Crystal  Symmetry  Case  Functional  Defect formation enthalpy ΔHf [eV]
rhombohedral Zr2V3SnRu6O18  #160  v(O)×, O-rich  ML-DFT-r2SCAN  3.90
cubic HfB6  #221  V(Hf)×, Hf-rich  ML-DFT-r2SCAN  1.20
orthorhombic HgCdOSe  #29  V(Hg)×, Hg-rich  ML-DFT-r2SCAN  1.50
KAg2Ti3  P6/mmm  neutral K vacancy, K-rich  ML-DFT-r2SCAN  1.22
hexagonal TiCo2Al3  #183  V(Al)×, Al-rich  ML-DFT-r2SCAN  2.54
monoclinic Ti2In10CoPt  #12  V(Ti)×, Ti-rich  ML-DFT-r2SCAN  1.12
orthorhombic Al2B5  #63  V(Al)×, Al-rich  ML-DFT-r2SCAN  0.30
tetragonal MgZnSiTe4  #82  V(Si)×, Si-rich  ML-r2SCAN+rVV10  2.41
Ba2RuO4  I4/mmm  neutral Ba vacancy, Ba-rich  ML-DFT-r2SCAN  5.64
tetragonal LaFe2Si2  #139  V(Fe)×, Fe-rich  ML-DFT-r2SCAN  1.31
monoclinic C8H6ClNO  #7  V(O)×, O-rich  ML-DFT-r2SCAN  2.85
monoclinic ScZr4N6  #12  V(N)×, N-rich  ML-DFT-r2SCAN  3.72
monoclinic Sr5Zn2  #15  V(Zn)×, Zn-rich  ML-DFT-r2SCAN  0.44
orthorhombic Ru5Ir3  #65  V(Ir)×, Ir-rich  ML-DFT-r2SCAN  2.39
Hg3CdZnAs2S2  P2/m  neutral S vacancy, S-rich  ML-r2SCAN+rVV10  1.83
monoclinic Mg2Ti7O15  #11  V(O)×, O-rich  ML-DFT-r2SCAN  5.72
orthorhombic Ba2Pd2Ge  #43  V(Ba)×, Ba-rich  ML-r2SCAN+rVV10  1.81
rhombohedral Sc6Zn7  #166  V(Sc)×, Sc-rich  ML-DFT-r2SCAN  1.83
GdPdSn  Pnma  neutral Pd vacancy, Pd-rich  ML-DFT-r2SCAN  2.05
hexagonal SrP  #189  V(Sr)×, Sr-rich  ML-r2SCAN+rVV10  4.38
cubic InAl2S4  #227  V(Al)×, Al-rich  ML-DFT-r2SCAN  0.05
hexagonal barium  #194  V(Ba)×, Ba-rich  ML-DFT-r2SCAN  1.05
orthorhombic Nb2NiAu3  #59  V(Ni)×, Ni-rich  ML-DFT-r2SCAN  1.48
monoclinic Zr5Si4Rh5  #8  V(Rh)×, Rh-rich  ML-DFT-r2SCAN  2.38
BaNdMn2O5  P4/mmm  neutral O vacancy, O-rich  ML-r2SCAN+U  4.13
triclinic Ti3SnO8  #2  V(O)×, O-rich  ML-DFT-r2SCAN  3.89
monoclinic Ge3Se4  #14  V(Se)×, Se-rich  ML-r2SCAN+rVV10  1.42
tetragonal LiBe2AlSe4  #121  V(Be)×, Be-rich  ML-r2SCAN+rVV10  3.89
orthorhombic LaNbN2  #59  V(N)×, N-rich  ML-DFT-r2SCAN  3.11
triclinic TlFe2SnO6  #1  V(O)×, O-rich  ML-DFT-r2SCAN  2.14
Ga2GeS  I-42d  neutral Ge vacancy, Ge-rich  ML-r2SCAN+rVV10  2.36
hexagonal Ta3AsS3  #176  V(As)×, As-rich  ML-r2SCAN+rVV10  3.47